Every entry in this file is a machine-learned estimate of what the listed functional would return, not a calculated or measured result. Some random noise has been added.

The entry for Ru on Sn's site next to interstitial Cr in alpha-SnO (P4/nmm) records the ML-predicted HSE06 hybrid DFT binding energy of the complex for neutral defects (positive means attraction) as 2.7 eV.
Result for the Se_Si substitutional defect at the boundary between Si (110) and a film of GdSi₂ (remark: an idealized interface), ML-predicted r2SCAN meta-GGA level, segregation energy (negative when the best interface site is more stable than a site inside the semiconductor): -3.3 eV.
If you need the pair binding energy (neutral defects, isolated defects minus complex) for a defect pair of a S-site vacancy and a Sr-on-W substitution in 2H-WS₂ (P6₃/mmc), ML-predicted HSE06 hybrid DFT gives 2.41 eV.
Estimated relaxed separation work for Ni (111) on α-silicon nitride-structured Si₃N₄ (0001) with 13.5 Mn atoms per square nanometre trapped beneath the film (remark: not checked against measurements) (ML-predicted r2SCAN meta-GGA): 2.7 J/m².
In this work, the interface segregation energy (lowest-energy interface site minus semiconductor bulk site) for Ga (α-gallium) on Si (001) with one Hf atom in an interstitial position at the interface (remark: an idealized interface) at the ML-predicted r2SCAN meta-GGA level is -2.7 eV.
The ML-predicted HSE06 hybrid DFT value of the E_bind for neutral defects (> 0 is attractive) for the (Hᵢ–Tiᵢ) defect complex in alpha-Al₂O₃ (R-3c, rhombohedral) is about 1.7 eV.
For Te substituting for Si located at the Si (001)/Hf₅Ge₃ (Mn5Si3 type) boundary (remark: an idealized interface), ML-predicted r2SCAN meta-GGA gives the interfacial segregation energy as -2.2 eV.
Note on a layer of Ag (111) on a substrate of baddeleyite-structured HfO₂ (111) with 4.1 P atoms per square nanometre sandwiched between them (remark: not checked against measurements): work of separation after relaxation with ML-predicted r2SCAN meta-GGA is 0.5 J/m².
Based on ML-predicted r2SCAN meta-GGA, the impurity-modified work of separation for MgF₂ (110) coated with Al (111), with C at 0.58 monolayer coverage at the boundary (remark: not checked against measurements) is estimated at 0.3 J/m².
For the Hf_i-Ag_Si associate in Si2N2O (Cmc2_1, #36), the pair binding energy (positive means attraction) for neutral defects expected from ML-predicted HSE06 hybrid DFT is about 10.0 eV.
